Estimated by a model fitted to DFT

{"compound": "SiC", "space_group": "F-43m", "system": "vacancy-mediated Ca diffusion, 3C, on Si's site, paired with a vacancy of Si, charge +2", "method": "estimated HSE06", "hopping barrier for long-range diffusion [eV]": 5.74}